Output of a DFT surrogate for possibly hypothetical materials

compound  method  remark  Young's modulus [GPa]
amorphous P0.26Te0.09S0.65  ML-r2SCAN+rVV10  a learned potential made the glass  13